Estimated by a model fitted to DFT

We ran surrogate r²SCAN+rVV10 on a film of PrPt2(111) on Ba2MgWO6(111) (remark: this method failed a lab check: work of separation) and found that its ideal work of separation (W_sep) is 2.4 J/m^2.
We ran surrogate r²SCAN+rVV10 on the Pt(001)/MoSi2(101) (molybdenum disilicide type) interface (remark: this method has passed no lab check, and failed one on pairs that react) and found that its separation work is 4.7 J/m^2.
When Pm-3m SrHg(100) on Im-3m Na(100) is calculated with surrogate r²SCAN+rVV10, the ideal work of separation (W_sep) is 0.9 J/m^2.
We ran surrogate r²SCAN+rVV10 on a film of BAs(110) on VFeSb(110) and found that its ideal work of separation (W_sep) is 2.2 J/m^2.
When a film of LaGa2(0001) on Ta4AlC3(0001) is calculated with surrogate r²SCAN+rVV10, the ideal work of separation (W_sep) is 3.7 J/m^2.
When a film of PtSn2(110) on ilmenite-type CaSnO3(10-14) is calculated with surrogate r²SCAN+rVV10 (remark: this method failed a lab check: work of separation), the ideal work of separation (W_sep) is 0.9 J/m^2.
We ran surrogate r²SCAN+rVV10 on a film of CuAu(110) on Zr5Al3C(10-10) and found that its ideal work of separation (W_sep) is 3.3 J/m^2.
When a film of tetragonal YSi2(001) on TiN(100) is calculated with surrogate r²SCAN+rVV10, the ideal work of separation (W_sep) is 1.3 J/m^2.
When a film of TaB2(10-12) on CuInO2(11-20) is calculated with surrogate r²SCAN+rVV10 (remark: this method failed a lab check: work of separation), the ideal work of separation (W_sep) is 2.5 J/m^2.
When Cmcm ZrSi(010) on P4/mmm NbIr(100) is calculated with surrogate r²SCAN+rVV10, the ideal work of separation (W_sep) is 4.3 J/m^2.
When Fm-3m Ac(100) on Fm-3m Al(110) is calculated with surrogate r²SCAN+rVV10, the ideal work of separation (W_sep) is 2.2 J/m^2.
We ran surrogate r²SCAN+rVV10 on a film of Ru(10-11) on Mg2Si(110) (remark: this method failed a lab check: work of separation) and found that its ideal work of separation (W_sep) is 3.4 J/m^2.